# ML estimates for possibly hypothetical materials (not simulated directly)

ML-r²SCAN+D3 run on amorphous GeSbTeS (atomic ratio Ge:Sb:Te:S = 11:22:20:47) (remark: a learned potential made the glass) finished: formation energy = -0.16 eV/atom
ML-DFT-r2SCAN run on Ca3Pm10Hf2Cu2Ag6 [C2/m] finished: shear modulus = 19.8 GPa
ML-r²SCAN+rVV10 run on C2/c ZnSiO3 (010) grown on R3m InGaZnO4 (11-20) (remark: this method failed a lab check) finished: work of separation = 1.24 J/m²
ML-DD-RSH-CAM run on Mg2TiO4 (dimagnesium titanate) [Cmc21, no. 36], Va_O center (remark: further charges may be stable) finished: transition level above valence band (+1/0) = 5.20 eV
ML-r²SCAN+rVV10 with HSE06 band edges run on bismuth scandium sulfide BiScS3 [P21/m, no. 11], Sn_Sc center (remark: further charges may be stable) finished: transition level above valence band (0/-1) = 1.11 eV
ML-DFT-r2SCAN run on La2Y2SiCO10 [P-1], (103) surface finished: surface energy = 0.86 J/m²
ML-DFT-r2SCAN run on copper hafnium sulfide Cu2HfS3 [P21/m, no. 11], (2 1 1) face finished: surface energy = 0.33 J/m²
ML-DFT-r2SCAN run on Hf24VZn16Co3B [Pmn21, no. 31] finished: shear modulus = 64 GPa
ML-DD-RSH-CAM run on HfSe3 (hafnium triselenide) [P21/m, no. 11], I_Se center (remark: further charges may be stable) finished: transition level above valence band (+1/0) = 1.01 eV
ML-DFT-r2SCAN run on Ba9La6Al6Re2Tc2O35 [C2/m, no. 12], (1 3 1) face finished: surface energy = 1.27 J/m²
ML-r²SCAN on a learned potential's paths run on LaOF (lanthanum oxide fluoride) [R-3m, no. 166], F vacancy (Va_F) diffusion, ion charge: -1, path: the easiest finished: migration barrier = 0.68 eV
an ML model of the study of a defect (r²SCAN, against HSE06's band edges) run on Be2Si2SbAs3 [C2], interstitial Au (remark: further charges may be stable) finished: defect's formation energy in mid-gap, under the growth that favours it = 2.57 eV
ML-r²SCAN+rVV10 with HSE06 band edges run on ordered InP0.25As0.75 [P-43m, no. 215], C_P center, Δμ at the growth limit of lowest defect ΔHf (remark: further charges may be stable) finished: formation energy with Fermi level in mid gap = 2.61 eV
ML-r²SCAN+rVV10 run on amorphous Si–Ca–Y–O (21 at.% Si, 8.2 at.% Ca, 8.2 at.% Y and 62.5 at.% O) (remark: a learned potential made the glass) finished: density = 3.24 g/cm³
ML-r²SCAN+rVV10 with HSE06 band edges run on monolayer Bi2Se3 on Tl(0001) (remark: this method failed a lab check) finished: electron barrier = -0.89 eV
ML-r²SCAN+rVV10 run on ordered Sn0.25Ge0.75Te [Pm, no. 6] finished: mean electron mass = 0.245 electron masses
ML-DFT-r2SCAN run on largely disordered Ir3Al on amorphous Al2O3 with 4.5 O/nm² between them (remark: a learned potential made the glass) finished: unrelaxed work of separation = 2.65 J/m²
ML-r²SCAN+rVV10 run on Rb2SeS4 [C2/m, no. 12], (2 0 1) face finished: ionization potential = 4.39 eV
ML-DFT-r2SCAN run on intermetallic PtPd4La3 [R-3m, no. 166] finished: energy of formation = -0.92 eV per atom
ML-DFT-r2SCAN run on lutetium titanium nitride LuTi4N5 [I4/mmm, no. 139], (0 0 1) face finished: surface energy = 1.29 J/m²
ML-DFT-r2SCAN run on Ba3MgGe2O8 [Pmn21, no. 31], (1 2 0) face finished: ionization potential = 5.09 eV
ML-r²SCAN+rVV10 run on monolayer MoSi2N4 on a Pd (110) electrode finished: unrelaxed work of separation = 0.75 J/m²
ML-DFT-r2SCAN run on intermetallic Mg6Sr3In [P21/m, no. 11] finished: energy of formation = -0.12 eV per atom
ML-DFT-r2SCAN run on Nb3Ta/a-Al2O3 interface, with 2 O/nm² at the interface (remark: a learned potential made the glass) finished: unrelaxed work of separation = 2.67 J/m²